A fitted model's guesses for possibly hypothetical materials.

ML-r²SCAN+rVV10 with HSE06 band edges gives Zr (0001)/1L-MoSSe (Se side down) (remark: this method failed a lab check) an n-type barrier height of 0.74 eV. ML-r2SCAN predicts that BaTiRhP2 [Pmm2] has a plasma frequency of 2.56 eV. ML-HSE06 predicts that a Ni-for-Al substitution in orthorhombic AlBa$_3$Cl$_9$ [#62] (remark: further charges may be stable) has a (+1/0) CTL above the VBM of 0.53 eV. ML-r2SCAN gives a (0001)-oriented surface of rhombohedral Ag$_4$Al$_3$ [#166] a work function Φ of 4.21 eV. ML-r2SCAN gives a (001)-oriented surface of monoclinic ThAsB$_2$ [#11] a γ$_{surf}$ of 0.94 J/m2. ML-r²SCAN+U predicts that orthorhombic PdMnO$_4$ [#43] (remark: without LO-TO splitting) has a maximum zone-center phonon frequency (no LO-TO splitting) of 709 1/cm. ML-r2SCAN gives trigonal PtFeP$_6$ [#164] an estimated band gap of 0.00 eV. ML-HSE06 gives tetragonal HgPr$_4$Se$_3$ [#123] (remark: 4f levels left out) an estimated band gap of 0.00 eV. ML-HSE06+D3 gives orthorhombic IrAsS$_3$ [#62] (remark: without LO-TO splitting) a maximum zone-center phonon frequency (no LO-TO splitting) of 426 1/cm. ML-HSE06 predicts that K3WO6 [C2/c] has an estimated band gap of 3.53 eV. ML-r²SCAN with HSE06 band edges gives a Br-for-S substitution in monoclinic Zn$_7$Hg$_5$S$_{12}$ [#4] (at the chemical potential limit most favorable to the defect) (remark: further charges may be stable) a formation energy with the Fermi level at midgap of 0.24 eV. ML-HSE06 + SOC predicts that the Al$_{0.8125}$Ga$_{0.1875}$P/In$_{0.125}$Al$_{0.875}$P heterojunction on ZnS$_{0.8125}$Se$_{0.1875}$(110) (remark: this method failed a lab check) has a hole barrier from the first layer into the second layer of -0.06 eV. ML-r2SCAN predicts that hexagonal Be$_4$CoSi [#187] has a B$_0$ of 158 GPa. ML-r2SCAN predicts that a (10$\bar{1}$0)-oriented surface of hexagonal Au$_3$Ag$_2$Y [#191] has a work function Φ of 4.30 eV. ML-r²SCAN with HSE06 band edges predicts that Nb3Pt on ZnO(0001) (remark: this method failed a lab check) has an n-type barrier height of -0.68 eV. ML-r2SCAN predicts that trigonal SrAs$_2$O$_6$ [#162] (temperature: 300) has a mean κ$_{lat}$ at 300 K with no phonon–isotope scattering (r2SCAN phonon BTE) of 13.7 W/m·K.